ML-r2SCAN gives the Y₄Hf₃Co₅Ge₁₂ (100) surface [Pm, #6] an electron work function of 4.06 eV.
ML-r2SCAN gives amorphous Sb80B16Hf4 oxynitride with 36% N (remark: a learned potential made the glass) a static dielectric constant of 22.2.
ML-r2SCAN with HSE06 band edges predicts that ScNiSi on SiGe(001) (remark: this method failed a lab check) has a Schottky barrier height for electrons of 0.44 eV.
ML-r2SCAN predicts that ScHfRu₂Ge₄ [P2₁/m, #11] has a formation energy per atom of -0.56 eV/atom.
ML-DD-RSH-CAM predicts that interstitial H in K2HgO2 [I4/mmm] (remark: further charges may be stable) has a (0/1+) donor level above the valence band of 3.77 eV.
ML-r2SCAN gives a neutral O vacancy in Pr3Zr8O17 [C2/m] (O-rich) a formation energy E_f of 6.25 eV.
ML-r2SCAN+rVV10 predicts that C12H16F2CuN4O8 [P-1] has a formation energy per atom of -0.57 eV/atom.
ML-r2SCAN+rVV10 gives Rb₂Cd₂Te₂Se [C2/m, #12] a m_h* of 0.89 m0.
ML-r2SCAN+rVV10 gives the Cs₄HfS₄ (110) surface [I-42m, #121] an IP of 4.01 eV.
ML-r2SCAN predicts that MnPdCuAu [I-4m2, #119] has a formation energy per atom of -0.30 eV/atom.
ML-r2SCAN predicts that amorphous Nb80Ti11Cu9 oxide (remark: a learned potential made the glass) has a static dielectric constant of 24.9.
ML-r2SCAN+rVV10 with HSE06 band edges predicts that Fm-3m Li₂Te(111) on top of P4bm Ba₂TiSi₂O₈(110), lattice match 2 has a VBM of Li₂Te relative to Ba₂TiSi₂O₈ of 3.27 eV.